Estimated by a model fitted to DFT

Q: What does ML-r²SCAN+rVV10 give for a film of hexagonal Zr(0001) on tetragonal Hf2Si(101)?
A: The work of separation W_sep is 3.53 J/m^2.

Q: What does ML-r²SCAN+rVV10 give for a film of cubic Au(100) on cubic MgAu(100)?
A: The work of separation W_sep is 2.83 J/m^2.

Task: estimate the ML-r²SCAN+rVV10 result for R3m GeTe(11-20) on P-43n Ag3PO4(110).
Answer: work of separation W_sep 0.88 J/m^2

Task: estimate the ML-r²SCAN+rVV10 result for a film of rhombohedral Y2C(0001) on hexagonal Cd(0001).
Answer: work of separation W_sep 2 J/m^2